Estimated by a model fitted to DFT

Within ML-predicted hybrid DFT (HSE06), the Ta–Lu complex (Ta_Ce–Lu_Ce) in fluorite CeO2 is found to have a binding energy Eb (energy cost of separating the pair) for Lu_Ce^{-1} + Ta_Ce^{0} → (Lu_Ce-Ta_Ce)^{-1} of 0.26 eV.
Within ML-predicted hybrid DFT (HSE06), C on Si's site next to Mn on Si's site in beta-Si3N4 (P63/m) is found to have a binding energy Eb (energy cost of separating the pair) for C_Si^{0} + Mn_Si^{+1} → (C_Si-Mn_Si)^{+1} of 0.68 eV.
The Ti–Ga complex (Ti_In–Ga_P) in ZB InP was studied in estimated hybrid DFT (HSE06), where its binding energy Eb (energy cost of separating the pair) for EF at the CBM equals 0.72 eV.
C on O's site next to Ti on Sn's site in rutile SnO2 (P42/mnm) was studied in estimated hybrid DFT (HSE06), where its binding energy Eb (energy cost of separating the pair) for C_O^{+2} + Ti_Sn^{0} → (C_O-Ti_Sn)^{+2} equals 0.7 eV.
Si on Ga's site next to interstitial K in zinc-blende GaAs (F-43m) was studied in ML-hybrid DFT (HSE06), where its binding energy Eb (energy cost of separating the pair) for Si_Ga^{+1} + K_i^{+1} → (Si_Ga-K_i)^{+2} equals -0.32 eV.
Within surrogate hybrid DFT (HSE06), the Mo–As complex (Mo_Ga–As_O) in beta-Ga2O3 is found to have a binding energy Eb (energy cost of separating the pair) for As_O^{+3} + Mo_Ga^{+2} → (As_O-Mo_Ga)^{+5} of -1.33 eV.
Interstitial H next to interstitial K in CaF2 (Fm-3m) was studied in ML-hybrid DFT (HSE06), where its binding energy Eb (energy cost of separating the pair) for neutral defects equals 4.39 eV.
Within estimated hybrid DFT (HSE06), Al on Si's site next to interstitial F in 3C-SiC (F-43m) is found to have a binding energy Eb (energy cost of separating the pair) for EF at the CBM of -0.29 eV.
The vacancy–Na complex (V_O–Na_Ge) in alpha-quartz GeO2 (P3121, no. 152) was studied in estimated hybrid DFT (HSE06), where its binding energy Eb (energy cost of separating the pair) for Na_Ge^{-1} + V_O^{0} → (Na_Ge-V_O)^{-1} equals 3.63 eV.
The Zr–O complex (Zr_In–O_In) in bixbyite In2O3 (Ia-3, no. 206) was studied in ML-predicted hybrid DFT (HSE06), where its binding energy Eb (energy cost of separating the pair) for O_In^{0} + Zr_In^{+1} → (O_In-Zr_In)^{+1} equals 0.6 eV.
Within ML-hybrid DFT (HSE06), the P–Mn complex (P_Hf–Mn_Hf) in monoclinic HfO2 is found to have a binding energy Eb (energy cost of separating the pair) for neutral defects of 2.94 eV.
The W–Nb complex (W_Cd–Nb_Cd) in zinc-blende CdTe (F-43m, no. 216) was studied in ML-hybrid DFT (HSE06), where its binding energy Eb (energy cost of separating the pair) for Nb_Cd^{+1} + W_Cd^{+1} → (Nb_Cd-W_Cd)^{+2} equals -0.15 eV.